Estimates, from a fitted model

ML-estimated formation enthalpy [eV/atom]:
HfAl₁.₇Pd₁.₃ -0.8
Nd₃Fe₂As₃O₁₅ -2.4
Li1.3In0.7 -0.26
SiMo -0.42
LuCd2 -0.33
FH4NO4 -0.55
Sn₀.₅Zr₁.₅O₄ -3.3
Sr₂Cr₂TeO₈ -2.4
Rb₂KNdCl₆ -2.4
CuBrF -1.1
Sr₃MgAl₂V₂O₁₂ -3.1
Ni7C3 0.07
MgV 0.12
SrSi2O5 -3.3
RbInW₂O₆ -2.0
Si2Sr2SnO7 -3.0